Machine-learning estimates, not calculations

Crystal & Method & Remark & Result \\
\hline
Fm-3m Au(111) on Fm-3m KCl(100) & ML-estimated r2SCAN+rVV10 & this method failed a lab check: work of separation & work per unit area to separate the interface into two free surfaces 0.4 J m⁻² \\
Im-3m Fe(110) on I4/mcm CoSn2(100) & ML-estimated r2SCAN+rVV10 & - & work per unit area to separate the interface into two free surfaces 2.37 J m⁻² \\
orthorhombic LaFeO$_{3}$(100)/mullite-type Bi$_{2}$Al$_{4}$O$_{9}$(010) & ML-estimated r2SCAN+rVV10 & - & work per unit area to separate the interface into two free surfaces 0.68 J m⁻² \\
hexagonal La$_{10}$Si$_{8}$O$_{3}$(10$\bar{1}$0)/rhombohedral La$_{4}$Ti$_{3}$O$_{12}$(01$\bar{1}$2) & ML-estimated r2SCAN+rVV10 & this method failed a lab check: work of separation & work per unit area to separate the interface into two free surfaces 1.63 J m⁻² \\
Nb(110)/ScB$_{2}$(10$\bar{1}$1) (aluminium diboride structure) interface & ML-estimated r2SCAN+rVV10 & this method has passed no lab check, and failed one on pairs that react & reversible work per unit area to separate the interface into two free surfaces 3.46 J m⁻² \\
cubic LaMg(110)/L12 CuAu$_{3}$(111) & ML-estimated r2SCAN+rVV10 & - & work per unit area to separate the interface into two free surfaces 2.81 J m⁻² \\
rock-salt TbAs(100)/tetragonal Sn(101) & ML-estimated r2SCAN+rVV10 & - & work per unit area to separate the interface into two free surfaces 0.82 J m⁻² \\
film of lithium cobalt oxide (10$\bar{1}$4) on barium magnesium fluoride (010) & ML-estimated r2SCAN+rVV10 & - & work per unit area to separate the interface into two free surfaces 0.86 J m⁻² \\